{"formula": "glassy Te18Ge34Se35Sb13", "xc": "ML-HSE06", "remark": "a learned potential made the glass", "estimated gap without tail states [eV]": 1.55}
{"formula": "corundum-structured In2O3(0001)/Rh(001) interface", "xc": "ML-r2SCAN+rVV10", "remark": "this method failed a lab check", "work of separation [J/m²]": 1.65}